Read every value below as a machine-learned estimate of what the stated method would give, not as a calculation or measurement. Some random noise has been added.

If ML-hybrid DFT (HSE06) is used for the platinum interstitial neighboring an aluminum dopant on a zinc site in zinc blende ZnSe (F-43m), the resulting association energy (neutral pair from neutral constituents, energy released on pairing) is about 1.1 eV.
With ML-hybrid DFT (HSE06), the E_bind (positive if bound) for neutral defects for a Ca dopant on a Ge site adjacent to a Zr dopant on a Si site (CaGe–ZrSi) in zinc-blende Si0.5Ge0.5 (#216, an ordered alloy) is 2.4 eV.
For the (Au_Ge–Ba_Si) defect complex in zincblende GeSi (an ordered alloy), we find the ML-hybrid DFT (HSE06) E_b (neutral pair from neutral constituents, energy cost of separating the pair) to be about 1.6 eV.
This section concerns Ni on Ge's site next to interstitial Cu in zinc-blende SiGe (F-43m, an ordered alloy), whose binding energy (energy released on pairing) for neutral defects in ML-hybrid DFT (HSE06) is 1.76 eV.
Q: What is the ML-DFT (r2SCAN) relaxed separation work (lower of the values for leaving the impurity on the film or on the substrate) for a film of titanium(0001) on bismuth oxide (-101) with 1/4 ML of H at the interface (remark: not checked against measurements)? A: about 4.5 J/m².
Question: For a monovacancy with two Mg and two In substituted in its first shell in α-germanium (remark: all defects neutral), what is the total cluster binding energy in ML-hybrid DFT (HSE06)? Answer: 4.5 eV.
The ML-DFT (r2SCAN) value of the segregation energy (negative when the best interface site is more stable than a site inside the semiconductor) for an interface between copper and silicon(111) containing interstitial Ta (remark: an idealized interface) is about -1.2 eV.
The segregation energy obtained with ML-DFT (r2SCAN) for one Mn atom in an interstitial position at the interface of silicon(001) with an overlayer of Ti2Ga3 (remark: an idealized interface) is -3.0 eV.
Based on ML-DFT (r2SCAN), the relaxed work of separation for the gold(111)/Pd-terminated PdCoO2(0001) interface after the addition of 1.3e15 B atoms per square centimetre (remark: not checked against measurements) is estimated at about 1.7 J/m².
With the ML-DFT (r2SCAN) functional, the segregation energy (energy change on moving the dopant from inside the semiconductor to its most stable interface site) for P at a site normally held by Si at the interface between a-Y0.9Hf0.1O1.55 and SiGe3(001) (remark: an idealized interface; a learned potential made the glass) works out to about -0.7 eV.
The entry for a substitutional Bi atom at the interface of LaCu2 on SiGe(001) (remark: an idealized interface) records the ML-DFT (r2SCAN) interfacial segregation energy as -1.58 eV.
Property: dopant segregation energy (best interface site relative to the semiconductor interior, negative if the interface is preferred); system: interstitial Cu at an interface site in the dinickel germanide/germanium(110) stack (remark: an idealized interface); ML-DFT (r2SCAN) value: -1.65 eV.
For Cd on Ti's site next to interstitial Ag in tetragonal SrTiO3 (I4/mcm), we find the ML-hybrid DFT (HSE06) binding energy of the complex (positive means attraction) for neutral defects to be 3.59 eV.
